Learned estimates of DFT results.

formula	symmetry	functional	index of refraction n for 589 nm light
PbO	P6$_{3}$/mmc	ML-r2SCAN shifted to the HSE06 gap + SOC	2.84